Task: estimate the ML-DFT-PBEsol result for LaAlGe (lanthanum aluminum germanide) in Cmcm, No. 63.
Answer: ρ(300 K) 29.0 uOhm cm

Task: estimate the ML-DFT-r2SCAN result for non-crystalline B₅₄Bi₃₆Si₁₀ (remark: a learned potential made the glass; the modulus is about 15% above a fully relaxed glass's).
Answer: Young's modulus of elasticity 58 GPa

Q: What does ML-r²SCAN+rVV10 give for Ca₂LaCu₄ in R3̄m, No. 166?
A: The bulk elastic modulus is 39.1 GPa.

Task: estimate the ML-HSE06+SOC result for the junction between Ga₀.₅In₀.₅As and Ga₀.₈₇₅In₀.₁₂₅Sb, coherently strained to (110)-oriented InP (remark: this method failed a lab check).
Answer: VBO (In₀.₅Ga₀.₅As − In₀.₁₂₅Ga₀.₈₇₅Sb) -0.94 eV

Task: estimate the ML-r²SCAN+rVV10 with HSE06 band edges result for a tetragonal InGaP₂(001) [zincblende (100)]/rhombohedral CaCN₂(011̄2) stack.
Answer: VBO (InGaP₂ − CaCN₂) 1.79 eV

Q: What does ML-GW (G0W0@r²SCAN) give for DySF (dysprosium fluorosulfide) in Pnma, No. 62 (remark: 4f levels left out)?
A: The predicted VBM–CBM gap is 4.51 eV.

Q: What does ML-DFT-r2SCAN give for LaSi on InP(001)?
A: The interfacial energy is -0.80 J/m^2.

Q: What does ML-r²SCAN+rVV10 with HSE06 band edges give for a rhombohedral ZnSnF₆(112̄0)/cubic AlP(110) stack?
A: The VBO (ZnSnF₆ − AlP) is -4.58 eV.

Task: estimate the ML-DFT-r2SCAN result for Zr4C2SbAs in P-6m2.
Answer: elastic shear modulus 80 GPa

Q: What does ML-r²SCAN+rVV10 with HSE06 band edges give for the hexagonal TaS₂(0001)/cubic BP(100) interface (remark: this method failed a lab check)?
A: The electron injection barrier is 0.92 eV.

Task: estimate the ML-DFT-r2SCAN result for Ti₃Rh₂Ga₃ in Pmmm, No. 47.
Answer: predicted VBM–CBM gap 0.00 eV

Q: What does ML-r²SCAN+rVV10 give for Cs3F2Br in Cmc21?
A: The elastic shear modulus is 7.2 GPa.

Task: estimate the ML-HSE06+SOC result for the junction between AlAs and Al₀.₃₁₂₅Ga₀.₆₈₇₅As₀.₉₃₇₅Sb₀.₀₆₂₅, coherently strained to (001)-oriented InP (remark: this method failed a lab check).
Answer: CBO (Al₀.₃₁₂₅Ga₀.₆₈₇₅As₀.₉₃₇₅Sb₀.₀₆₂₅ − AlAs) -0.12 eV

Task: estimate the ML-r²SCAN with HSE06's shift result for non-crystalline Zr₀.₅₈Si₀.₄₂O₁.₆₆N₀.₂₂₆ (remark: a learned potential made the glass; this method failed a lab check).
Answer: predicted Tauc optical gap 4.39 eV

Q: What does ML-r²SCAN+rVV10 give for a neutral O vacancy (V_{O}) in Mg₄MnO₄N in I4/mmm, No. 139 (O-rich conditions)?
A: The E_f is 5.17 eV.

Q: What does ML-DFT-r2SCAN give for ZnGe₃Bi₆Au₄ in P2₁, No. 4?
A: The intraband plasma frequency is 3.19 eV.

Q: What does ML-DFT-r2SCAN give for the Mg₃TiN₃ (0001) surface in P6₃/mmc, No. 194?
A: The surface formation energy is 0.93 J/m^2.

Q: What does ML-DFT-r2SCAN give for Ag₅AsF₈ in P2₁/c, No. 14?
A: The bulk elastic modulus is 42.1 GPa.

Task: estimate the ML-DFT-r2SCAN result for TlBTe₃ in Cc, No. 9.
Answer: static k value 26.7

Task: estimate the ML-r²SCAN+rVV10 result for La₂PtBi₄ in P4̄m2, No. 115.
Answer: bulk elastic modulus 64 GPa

Q: What does ML-DFT (LDA) give for the Pt₂Sc₅N₄ (011̄4) surface in P3̄m1, No. 164?
A: The surface formation energy is 1.52 J/m^2.

Q: What does ML-DFT-HSE06 give for BiB₂O₄F in P1̄, No. 2?
A: The ε∞ is 3.29.

Q: What does ML-r²SCAN+rVV10 with HSE06 band edges give for Rh(001) on LiGaO2(010) (β-NaFeO2 structure)?
A: The electron injection barrier is 1.86 eV.

Task: estimate the ML-r²SCAN on a learned potential's paths result for Se hopping between interstitial positions in Bi₂Se₃ (bismuth(III) selenide) in Pnma, No. 62 (ion charge: 1, path: the easiest).
Answer: Em 0.38 eV